Na3SnCa2BiSb2 (P-1, no. 2) | ML-r2SCAN+rVV10 | mh: 0.5 mₑ
LaDy3S6 (P2_1/m, no. 11) | ML-r2SCAN+rVV10 | mh: 0.8 mₑ
SrHgAs2O7 (P-1, no. 2) | ML-DFT-r2SCAN | mh: 3.1 mₑ
C13H19NO5 (P2_1, no. 4) | ML-r2SCAN+rVV10 | mh: 11 mₑ
La6Hf2W3C4O31 (P-1, no. 2) | ML-r2SCAN+rVV10 | mh: 14 mₑ
Ca7SiH3O5F3 (P1) | ML-DFT-r2SCAN | mh: 4 mₑ
ordered Na0.5Li0.5NbSe2 (P-3m1, no. 164) | ML-DFT-r2SCAN | mh: 0.7 mₑ
ordered Cs0.5Rb0.5TiCu3Br4 (P1, no. 1) | ML-r2SCAN+rVV10 | mh: 5 mₑ
Mn3Tl2Sb3O14 (C2/m, no. 12) | ML-r2SCAN+U | mh: 4 mₑ
LiSmO2 (P63mc) | ML-DFT-r2SCAN | mh: 2.4 mₑ
Rb2Ti(BO3)2 (R-3m) | ML-r2SCAN+rVV10 | mh: 1.7 mₑ
Mg3Sc8CoCu4O20 (P3m1) | ML-r2SCAN+U | mh: 10 mₑ
B12O14Br2I4N2Bi (P2_1/c, no. 14) | ML-r2SCAN+rVV10 | mh: 1.8 mₑ
RuClF3 (Cmmm, no. 65) | ML-r2SCAN+rVV10 | mh: 3 mₑ
BaNiUO5 (Pbca, no. 61) | ML-DFT-r2SCAN | mh: 4 mₑ
SnSi2O6 (C2/c, no. 15) | ML-r2SCAN+rVV10, averaged at 300 K | mean hole effective mass mh*: 4 mₑ
BaZnCu3PS6 (I-4, no. 82) | ML-DFT-r2SCAN | mh: 1.5 mₑ
Cs2LiGdCl6 (Fm-3m, no. 225) | ML-r2SCAN+rVV10 | mh: 2.2 mₑ
Li22BeCl24 (P-42m, no. 111) | ML-DFT-r2SCAN | mh: 4 mₑ
Mg(BF4)2 (C2/c) | ML-r2SCAN+rVV10 | mh: 18 mₑ
Nd9As2PSe9 (R-3, no. 148) | ML-r2SCAN+rVV10 | mh: 1.0 mₑ
Cs2HgBr2F2 (I4/mmm, no. 139) | ML-r2SCAN+rVV10 | mh: 2.4 mₑ
Hf2(CN2)N2 (P-3m1, no. 164) | ML-DFT-r2SCAN | mh: 1.1 mₑ
Li2CuIn2AlTe6 (I-42d, no. 122) | ML-r2SCAN+rVV10 | mh: 0.9 mₑ